Properties predicted by machine learning for known or invented materials (not simulated directly):

formula & symmetry & case & theory & remark & result \\
\hline
ordered Li$_{3}$Se$_{0.5}$S$_{1.5}$ & R-3, No. 148 & S vacancy defect (v$_\text{S}$), in the growth that favours it most & ML-r2SCAN+rVV10 with HSE06 band edges & further charges may be stable & defect formation energy with E$_{F}$ halfway between the VBM and CBM 1.1 eV \\
strontium rhodium oxide (SrRh$_{2}$O$_{4}$) & Fd-3m, No. 227 & In at the Sr position (In$_\text{Sr}$), in the growth that favours it most & ML-r2SCAN with HSE06 band edges & further charges may be stable & defect formation energy with E$_{F}$ halfway between the VBM and CBM 1.1 eV \\
Ge2SiSe4 & P21/c & interstitial H, in the growth that favours it most & ML-r2SCAN+rVV10 with HSE06 band edges & further charges may be stable & defect formation energy with E$_{F}$ halfway between the VBM and CBM 1.3 eV \\
Ag$_{2}$CuO$_{4}$P & P1, No. 1 & Ni at the Cu position (Ni$_\text{Cu}$) & an ML model of the study of a defect (r2SCAN, against HSE06's band edges) & further charges may be stable & E$_{form}$ (mid-gap Fermi level, growth conditions favoring the defect) 0.7 eV \\
magnesium selenide & Fm-3m, No. 225 & Na at the Mg position (Na$_\text{Mg}$) & an ML model of the study of a defect (r2SCAN, against HSE06's band edges, with one trapped carrier's self-interaction removed) & further charges may be stable & E$_{form}$ (mid-gap Fermi level, growth conditions favoring the defect) -0.3 eV \\
BF$_{8}$Sb & Cmcm, No. 63 & Sb on the B site (Sb$_\text{B}$), in the growth that favours it most & ML-r2SCAN with HSE06 band edges & further charges may be stable & defect formation energy with E$_{F}$ halfway between the VBM and CBM 0.9 eV \\
As$_{2}$OSr$_{4}$ & I4/mmm, No. 139 & Fe at the Sr position (Fe$_\text{Sr}$), in the growth that favours it most & ML-r2SCAN+rVV10 with HSE06 band edges & further charges may be stable & defect formation energy with E$_{F}$ halfway between the VBM and CBM 1.6 eV \\
zinc silicate & P2$_{1}$/c, No. 14 & O vacancy defect (v$_\text{O}$), in the growth that favours it most & ML-r2SCAN with HSE06 band edges & further charges may be stable & defect formation energy with E$_{F}$ halfway between the VBM and CBM 1.1 eV \\